Estimated by a model fitted to DFT

According to ML-HSE06, Cl on O's site next to Sb on Si's site in Si2N2O (Cmc21) has a binding energy (attraction positive) for Cl_O(+1) + Sb_Si(+1) → Cl_O–Sb_Si(+2) of -0.6 eV.

At the surrogate HSE06 level, the 1NN complex of Mn on the Ga sublattice with the Mn_Ga substitutional defect in wurtzite GaN shows a binding energy associated with Mn_Ga(-1) + Mn_Ga(0) → Mn_Ga–Mn_Ga(-1) of 0.46 eV.

According to estimated HSE06, an interstitial Na atom adjacent to substitutional F on the O site in HfSiO4 (I41/amd) has a defect-pair binding energy for F_O(-1) + Na_i(+1) → F_O–Na_i(0) of 1.04 eV.

At the ML-predicted HSE06 level, the Na_C-C_i pair in diamond shows a binding energy with pair and constituents neutral of 5.88 eV.

According to ML-predicted HSE06, C in place of one Al atom next to substitutional F on the O sublattice in θ-Al2O3 has a binding energy, neutral complex from neutral partners of 3.32 eV.

At the estimated HSE06 level, a complex of Li in place of one Ga atom and a Na interstitial in beta-Ga2O3 shows an energy lowering upon pairing, Li_Ga(-2) + Na_i(+1) → Li_Ga–Na_i(-1) of 1.63 eV.

At the surrogate HSE06 level, substitutional Fe on the Sc sublattice next to an extra, interstitial Ni atom in bixbyite Sc2O3 shows a Fermi-level-dependent binding energy at the conduction band's bottom of 0.73 eV.

According to surrogate HSE06, a complex of phosphorus on the zinc site and a C_i interstitial in wurtzite ZnO has a neutral binding energy of 1.64 eV.

According to ML-estimated HSE06, the Mg_Si-S_N complex in β-Si3N4 (P63/m) has a charge-conserving binding energy for Mg_Si(-2) + S_N(-1) → Mg_Si–S_N(-3) of -0.43 eV.

According to estimated HSE06, B substituting for Zn next to a Ni_i interstitial in zinc-blende ZnS has a binding energy (positive if they attract) (B_Zn(+1) + Ni_i(0) → B_Zn–Ni_i(+1)) of 0.43 eV.

At the estimated HSE06 level, Te substituting for C as a nearest neighbour of a single Si vacancy in 4H-SiC shows an energy released by the reaction Te_C(0) + v_Si(-2) → Te_C–v_Si(-2) of 5.78 eV.

According to estimated HSE06, the Si_Ge-Cu_i pair in diamond-cubic Ge (Fd-3m) has a binding energy for Si_Ge(0) + Cu_i(+1) → Si_Ge–Cu_i(+1) of 0.04 eV.